a-SiO2-Y2O3 (32.5 mol% Y2O3, balance SiO2)
functional: ML-HSE
remark: a learned potential made the glass
predicted gap with tail states: 5.70 eV

Be (0001)/layered boron nitride-structured BN (0001)
functional: ML-r²SCAN+rVV10
remark: this method failed a lab check
work of separation: 0.27 J/m²

Ni3O6Sc2 (space group #12)
functional: ML-r²SCAN+U
remark: without LO-TO splitting
highest zone-center phonon frequency: 598 cm⁻¹

AlN/In0.0625Al0.0625Ga0.875N heterojunction (substrate: GaN(0001))
functional: ML-HSE06 + SOC
remark: this method failed a lab check
electron barrier from the first layer into the second: -1.47 eV

amorphous B2O3/SiO2-doped Al2O3 (15.4 mol% B2O3 and 7.7 mol% SiO2)
functional: ML-r²SCAN with HSE06's shift
remark: a learned potential made the glass; this method failed a lab check
predicted Tauc gap: 5.91 eV

Ca2Zn2Sb2O (space group P63/mmc)
functional: ML-r²SCAN+rVV10
mean lattice thermal conductivity with one isotope of each element at 300 K by the Boltzmann equation in r2SCAN: 3.06 W/(m K)

Cu2RhZn6 (space group #12)
functional: ML-r²SCAN
plasma frequency: 6.25 eV

amorphous Ge15Te78Se7
functional: ML-HSE
remark: a learned potential made the glass
predicted gap without tail states: 1.29 eV

film of TiAl3 on BAs (001)
functional: ML-r²SCAN
interface energy: 1.20 J/m²

In0.5Ga0.5As0.8125P0.1875/In0.6875Al0.3125As0.5P0.5 heterojunction (substrate: InP(001))
functional: ML-HSE06 + SOC
remark: this method failed a lab check
hole barrier from the first layer into the second: 0.30 eV

a-La2O3-SiO2-Al2O3 (33.1 mol% La2O3 and 4.8 mol% Al2O3, balance SiO2)
functional: ML-HSE
remark: a learned potential made the glass
predicted gap with tail states: 5.68 eV

1L-GaSe supported on TiC (100)
functional: ML-r²SCAN+rVV10
unrelaxed work of separation: 0.40 J/m²

a-Al2O3-MgO-TiO2 (33.5 mol% TiO2 and 29 mol% Al2O3, balance MgO)
functional: ML-r²SCAN
remark: a learned potential made the glass
static dielectric constant: 12.7

Cr5CuMgTe8 (space group #12)
functional: ML-r²SCAN
shear modulus: 29.4 GPa

ordered CdSn0.5Ge0.5As2 (space group #82), absolute temperature 300 K
functional: ML-r²SCAN+rVV10
isotopically pure lattice thermal conductivity: 6.7 W/(m K)

K2Mg2O7Zn4 (space group #59)
functional: ML-r²SCAN+rVV10
predicted band gap: 2.21 eV

I-4 InPS4(100) on F-43m ZnS(111)A, fit 2
functional: ML-r²SCAN+rVV10 with HSE06 band edges
valence offset (film less substrate): -0.16 eV

Ge3Lu7O13F (space group R3c)
functional: ML-r²SCAN+U and HSE06
electronic permittivity: 4.07

HfO2–largely disordered CuTi interface
functional: ML-r²SCAN
remark: a learned potential made the glass; this method failed a lab check
effective work function: 3.71 eV

Hg0.25Mg0.75S0.375Se0.3125Te0.3125/In0.1875Al0.8125As0.4375Sb0.5625 heterojunction (substrate: GaSb(001))
functional: ML-HSE06 + SOC
remark: this method failed a lab check
hole barrier from the first layer into the second: -1.03 eV

FeSiW (space group #40)
functional: ML-r²SCAN
resistivity at 300 K: 84 μΩ cm

As4S9Sr3 (space group #33), Li atom occupying a Sr lattice site, Δμ at the growth limit of lowest defect ΔHf
functional: ML-r²SCAN with HSE06 band edges
remark: further charges may be stable
formation energy with Fermi level in mid gap: 0.28 eV

1L-α-In2Se3 (octahedral In down) supported on TaN (100)
functional: ML-r²SCAN+rVV10 with HSE06 band edges
remark: this method failed a lab check
electron barrier: -0.29 eV

Al2O3–Nb3Ni interface
functional: ML-r²SCAN
remark: a learned potential made the glass
unrelaxed work of separation: 2.57 J/m²

Cl6Rb2Th (space group #189)
functional: ML-GW (G0W0@r²SCAN)
predicted band gap: 7.55 eV

a-In55S30Te15
functional: ML-r²SCAN with HSE06's shift
remark: a learned potential made the glass; this method failed a lab check
predicted Tauc gap: 0.53 eV

film of Nb5Si3 on β-Ga2O3 (001)
functional: ML-r²SCAN
interface energy: 0.96 J/m²

tetragonal Hf3Te2 (001)/rhombohedral BiI3 (0001) interface
functional: ML-r²SCAN+rVV10 with HSE06 band edges
remark: this method failed a lab check
electron barrier: -0.18 eV

hexagonal TaB2 (10-11)/cubic Tl2PtCl6 (100) interface, lattice match 3
functional: ML-r²SCAN+rVV10 with HSE06 band edges
remark: this method failed a lab check
electron barrier: 0.42 eV

(102) AgBaFSe surface (space group #129), from the bulk band edges
functional: ML-HSE
ionization potential: 4.59 eV

a-SiO2-Sc2O3-GeO2 (18 mol% GeO2 and 12.4 mol% Sc2O3, balance SiO2)
functional: ML-r²SCAN+rVV10
remark: a learned potential made the glass
formation energy: -2.90 eV/atom

Ge0.875Sn0.125/Zn0.875Cd0.125S0.1875Se0.8125 heterojunction (substrate: Si0.25Ge0.75(001))
functional: ML-HSE06 + SOC
remark: this method failed a lab check
hole barrier from the first layer into the second: 1.80 eV